Surrogate-model predictions

Compound	Symmetry	System	Method	Result
monoclinic HfO2	P21/c	one C atom in place of a host Hf atom and Cd on the Hf sublattice side by side	surrogate HSE06	binding energy associated with C_Hf(-2) + Cd_Hf(-2) → C_Hf–Cd_Hf(-4) -0.13 eV
zinc-blende SiC	-	Sb on C's site next to interstitial O	ML-HSE06	binding energy (positive if they attract) (Sb_C(+1) + O_i(0) → Sb_C–O_i(+1)) -0.05 eV